Estimates, from a fitted model

# ML-estimated bandgap [eV]; ML-estimated formation enthalpy [eV/atom]
LiYO$_{1.7}$S$_{0.3}$: 5.05 -3.1
BiP$_{3}$(CuO$_{4}$)$_{3}$: 2.56 -1.9
SrTe$_{0.54}$Se$_{0.46}$: 3.60 -2.1
monoclinic RbBa$_{2}$(VO$_{3}$)$_{5}$ (Pc): 2.69 -2.6
Hf$_{0.2}$Ti$_{0.8}$Se$_{2}$ (hafnium titanium selenide): 0.09 -1.3
Cd$_{0.2}$In$_{2.4}$Ag$_{0.4}$Sb$_{0.8}$Te$_{3.2}$: 0.73 -0.34
Ag$_{2}$ZnSn$_{0.17}$Ge$_{0.83}$S$_{4}$: 2.39 -0.48
ErTlO$_{0.4}$S$_{1.6}$: 2.02 -1.9